Surrogate-model predictions

estimated r²SCAN+rVV10 run on trigonal Ta₂C(0001)/trigonal CaZn₂As₂(0001) (remark: this method failed a lab check: work of separation) finished: W_sep = 2.6 J/m^2
estimated r²SCAN+rVV10 run on Fd-3m Si(100) on Fd-3m ZnCr2O4(100) finished: W_sep = 2.93 J/m^2